However they are worded, all statements below give machine-learned estimates of the named method's results, not calculations or measurements. Some random noise has been added.

The trap binding energy (last interstitial only, all species neutral, positive if trapped) for an extra Ti atom between lattice sites added to a cluster of three As substituted next to a vacancy in diamond cubic elemental silicon (Fd-3m), according to surrogate HSE06, is 2.3 eV.
Note that the surrogate HSE06 binding energy of the added interstitial for diamond-cubic Ge containing an extra Hf atom between lattice sites attached to a vacancy whose nearest neighbours include three Al (remark: all defects neutral) is 1.9 eV.
The binding energy of the complex (> 0 is attractive) for neutral defects obtained with surrogate HSE06 for the Bi(Si)–Zn(Si) complex in diamond cubic silicon is 1.9 eV.
For Cd on Si's site next to interstitial Co in diamond cubic Si (Fd-3m), the binding energy for neutral defects (energy cost of separating the pair) at the surrogate HSE06 level of theory is 2.0 eV.
We report the surrogate HSE06 interstitial detachment energy (cost of moving the added interstitial far from the cluster, all species neutral) for the complex formed when the Al interstitial joins a monovacancy with four Sn substituted in its first shell in α-Ge as 3.59 eV.
The surrogate HSE06 result for the vacancy-dopant cluster binding energy (amount by which the neutral cluster lies below all its isolated neutral parts) of a cluster of one Zn and one P substituted next to a vacancy in diamond cubic silicon is 3.39 eV.
The pairing energy for neutral pair from neutral constituents (isolated defects minus complex) for C on Ge's site next to interstitial Co in diamond-cubic Ge (Fd-3m), according to surrogate HSE06, is about 0.6 eV.
Surrogate HSE06 predicts the binding energy (positive if they attract) (between neutral defects) for the Y_Si–Re_Ge center in zinc-blende Si0.5Ge0.5 (F-43m, cubic, ordered alloy) to be 2.0 eV.
The surrogate HSE06 prediction for the E_bind for neutral defects (positive means attraction) of the tantalum-magnesium pair (Ta_i–Mg_Ge) in germanium (Ge) is 2.3 eV.
The binding energy (positive if they attract) (between neutral defects) obtained with surrogate HSE06 for a Ga dopant on a Ge site neighboring a Fe dopant on a Ge site (GaGe–FeGe) in zincblende Si0.5Ge0.5 (compositionally ordered alloy) is 0.3 eV.
The surrogate HSE06 functional places the stepwise interstitial binding energy for an interstitial Hf atom trapped by a monovacancy with four Sb substituted in its first shell in α-Ge (remark: all defects neutral) at about 1.9 eV.
